Surrogate-model predictions

We ran surrogate hybrid DFT (HSE06) on a vanadium-on-silicon substitution complexed with potassium at an interstitial site in 4H-SiC and found that its E_bind (positive if bound) for vanadium_Si^{-1} + K_i^{+1} → (vanadium_Si-K_i)^{0} is 0.96 eV.
We ran estimated hybrid DFT (HSE06) on the F_O-Te_O associate in monoclinic HfO2 [P21/c] and found that its E_bind (positive if bound) for F_O^{+1} + Te_O^{+6} → (F_O-Te_O)^{+7} is -0.92 eV.